Values estimated by a neural network for real and hypothetical materials.

When the (110) surface of CaHg2Te3 (Cmc21) is calculated with ML-r²SCAN+rVV10, the predicted gap at face is 0.9 eV.